Approximate values from a learned model (not simulated directly):

## In7BN8 (space group Cm)
ML-HSE06 hybrid DFT results
high-frequency dielectric constant: 6.86

## P63/mmc Zr2InN(0001) on Ama2 Sr2GeSe4(010)
ML-r2SCAN+rVV10 results
remark: this method failed a lab check
interface separation energy: 2.18 J/m^2

## Zr2Sc2O7 (space group C2/m), vacant Zr site (Va_Zr)
ML-HSE06 hybrid DFT results
remark: further charges may be stable
(0/+1) CTL above the VBM: 2.00 eV

## V3Be3Li6Cs3TeS11 (space group Cmcm), interstitial vanadium diffusion, ion charge: 2, path: the easiest
ML-HSE06 on a learned potential's paths results
migration energy ΔEm: 1.14 eV

## Pcca BiGaO3 (100)/P6_3/mmc MoS2 (0001)
ML-r2SCAN+rVV10 results
remark: this method failed a lab check
interface separation energy: 0.35 J/m^2

## amorphous Si0.67Ti0.24Sr0.09OxNy (N/(N+O) = 0.1)
an ML model of a learned potential results
density: 2.82 g/cm^3

## Zn5AgPd6 (space group Immm), neutral vacant Ag site (Va_Ag), under silver-rich conditions
ML-r2SCAN meta-GGA results
formation enthalpy: 0.97 eV

## LaMnPO4 (space group Pna2_1)
ML-r2SCAN+U results
K0: 96 GPa

## In0.1875Ga0.8125As0.875P0.125/In0.3125Ga0.6875P interface, pseudomorphic on GaAs(110)
ML-HSE06 + spin-orbit coupling results
remark: this method failed a lab check
band offset VBM(In0.1875Ga0.8125As0.875P0.125) − VBM(In0.3125Ga0.6875P): 0.45 eV

## Bi3Ca2Sr2Ag3F20(110) surface (space group I4_1/amd)
ML-r2SCAN meta-GGA results
ionization energy: 6.08 eV

## PbSnO3/KTaO3 interface, pseudomorphic on PbTiO3(001)
an ML model of a dielectric-dependent hybrid + spin-orbit coupling results
remark: this method failed a lab check
band offset VBM(PbSnO3) − VBM(KTaO3): 0.66 eV

## AuAl2 (111)/1L h-BN junction
ML-r2SCAN+rVV10 with HSE06 band edges results
remark: this method failed a lab check
Schottky barrier Φn: 2.41 eV

## As2SeS2 (space group C2/m), (100) surface
ML-r2SCAN+rVV10 results
E_surf: 0.20 J/m^2

## Ca12V7ReO32 (space group P1), neutral O vacancy, O-rich
ML-r2SCAN meta-GGA results
formation enthalpy: 4.27 eV

## NiYGaO4 (space group P-1), (010) surface, from the bulk band edges
ML-HSE06 hybrid DFT results
ionization energy: 6.66 eV

## Cd2Sm2Cs2Se6S (space group C2), temp. 300 K
ML-r2SCAN+rVV10 results
lattice contribution to thermal conductivity in the isotopically pure limit: 0.73 W/(m·K)